Values estimated by a neural network for possibly hypothetical materials

Within ML-r2SCAN, hexagonal Ni3La3(AlO3)5 [P63mc] is found to have a hole polaron binding energy of 323 meV.

Within ML-r2SCAN+U, cubic Ca4MnSn3O12 [Im-3m] is found to have a slope of ln(magnetic moment) vs. ln(volume) of 0.47.

Within ML-r2SCAN, tetragonal Co4VZn5 [P4/mmm] is found to have an ε2^inter(5 eV) of 8.27.

Within ML-r2SCAN, triclinic Y2As4O9 [P-1] (300 K) is found to have a heat-capacity-weighted phonon–phonon linewidth in per cent of frequency of 2.88.